# Predictions of a model fitted to DFT (not first-principles results)

| Formula | Space group | Method | Reflectance below the gap |
|---|---|---|---|
| Mg4Al2CdTe4S4 | Cmcm, no. 63 | ML-hybrid DFT (HSE06) | 0.155 |
| Ge(HSeO3)2 | P-1, no. 2 | ML-r²SCAN and r²SCAN+rVV10 | 0.077 |
| Cs2NiSe2 | Ibam, no. 72 | ML-hybrid DFT (HSE06) | 0.130 |
| AgMn2GaS4 | I-42m, no. 121 | ML-DFT (r2SCAN) | 0.174 |
| K8Na2Mg2ZnCl16 | R3 | ML-r²SCAN and r²SCAN+rVV10 | 0.0515 |
| Ba3SrTbNbO8 | P3_121, no. 152 | ML-DFT (r2SCAN) | 0.113 |
| Ca2YW2O8(PO4) | I4_1/a, no. 88 | ML-DFT (r2SCAN) | 0.096 |
| Ca3WO6 | P42/mnm | ML-hybrid DFT (HSE06) | 0.098 |
| AgAl3P2S2 | R32 | ML-r²SCAN and r²SCAN+rVV10 | 0.182 |
| InAl3Sb4 | P-43m, no. 215 | ML-hybrid DFT (HSE06) | 0.285 |
| TaOF3 | P2_12_12_1, no. 19 | ML-DFT (r2SCAN) | 0.070 |
| TmSeBr | P4/nmm, no. 129 | ML-r²SCAN and r²SCAN+rVV10 | 0.154 |
| PrMn2Cs5 | Pbam, no. 55 | ML-hybrid DFT (HSE06) | 0.172 |
| KMgBr3 | P6_3/mmc, no. 194 | ML-hybrid DFT (HSE06) | 0.0680 |
| CaGd3Al3Hg2O12 | R3m, no. 160 | ML-hybrid DFT (HSE06) | 0.116 |
| SrZn2CdS2O2 | P1, no. 1 | ML-DFT (r2SCAN) | 0.137 |